Estimates for ideal, clean interfaces

Task: estimate the ML-estimated r²SCAN+rVV10 result for Sb(0001) on ζ-Fe2N-structured V₂C(110) (remark: this method has passed no lab check, and failed one on pairs that react).
Answer: interfacial cleavage energy 2.03 J m⁻²

Q: What does ML-estimated r²SCAN+rVV10 give for a fcc Cu(111)/rhombohedral RbLuS₂(0001) stack (remark: this method failed a lab check: work of separation)?
A: The work of separation (WoS) is 0.41 J m⁻².

Q: What does ML-estimated r²SCAN+rVV10 give for Fm-3m Ag(100) on P-3m1 Sb2Te(0001)?
A: The work of separation (WoS) is 1.03 J m⁻².

Q: What does ML-estimated r²SCAN+rVV10 give for Fm-3m Ir(110) on R-3m YOF(0001) (remark: this method failed a lab check: work of separation)?
A: The work of separation (WoS) is 0.57 J m⁻².